ML-PBEsol gives Ta7Ga4Co10 [R-3m] a bulk modulus of 233 GPa.